Rough figures, taken from calculations and perturbed at random

When the -3 state of La_Y bound to a nearest-neighbour Y vacancy in YOF (rhombohedral) is calculated with approximate r2SCAN, the hopping barrier for long-range diffusion (within the (0 0 1) plane) is 3.58 eV.
We ran approximate r2SCAN on Sb in interstitial configuration with charge +3 in LaAlO3 (rhombohedral) and found that its migration enthalpy (in all three dimensions) is 1.66 eV.
We ran approximate r2SCAN on Mn_i carrying total charge +2 in wurtzite AlN (unpaired electrons: 5) and found that its energy barrier for diffusion (excluding formation) (within the (0 0 1) plane) is 1.28 eV.
We ran approximate r2SCAN on the -4 state of Ca on the Ga site paired with a Ga vacancy in Ga2O3 (β-phase) (remark: The guest and the vacancy have formal charges of one sign, so they may repel, and be kept together only by the definition; In r2SCAN a form with the empty site further from the guest, or the host further rearranged, lies up to 0.5 eV below the lowest compact form; The r2SCAN search in 90 sites also met a path whose top is at only about 1.8 eV) and found that its rate-limiting migration barrier (along [0 1 0]) is 2.11 eV.
We ran approximate HSE06 on the interstitial He atom, q = 0 in BeO (wurtzite) and found that its activation energy for migration (along [0 0 1]) is 1.96 eV.
We ran approximate r2SCAN on Hf(i) [0] in SiGe in F-43m (ordered zinc-blende, unpaired electrons: 2) (remark: If the spin changes on the way, to 0 unpaired electrons, the barrier in HSE06 could be as low as 1.75 eV) and found that its energy barrier for diffusion (excluding formation) (in all three dimensions) is 2.38 eV.
We ran approximate r2SCAN on interstitial W diffusion in HfSiO4 in I41/amd (zircon-type, charge +6) and found that its migration barrier (along [0 0 1]) is 1.64 eV.
When As on interstitial sites in the +3 charge state in CaF2 in Fm-3m (fluorite-type) is calculated with approximate HSE06 (remark: 3 of the search's elastic bands or relaxations gave no result, which could hide a lower path; r2SCAN's barrier changed by -0.37 eV from the smaller supercell to the larger, so it may not be converged in the cell's size; The lowest form's or the saddle's largest moves, in the smaller cell and then in HSE06, add up to over 0.8 Å, so HSE06's value is less sure), the migration energy (in all three dimensions) is 2.64 eV.
We ran approximate HSE06 on Ar on interstitial sites in charge state 0 in SiC (3C) and found that its migration energy (in all three dimensions) is 1.68 eV.
We ran approximate HSE06 on the +4 state of Si on interstitial sites in ZrO2 in P21/c (monoclinic) and found that its migration barrier (within the (1 0 0) plane) is 2.35 eV.
When Cl(i) carrying total charge +1 in bixbyite Sc2O3 is calculated with approximate r2SCAN, the migration enthalpy (in all three dimensions) is 2.08 eV.
We ran approximate r2SCAN on Pd on interstitial sites carrying total charge 0 in bulk 2H-WS2 and found that its kinetic barrier to long-range diffusion (within the (0 0 1) plane) is 0.55 eV.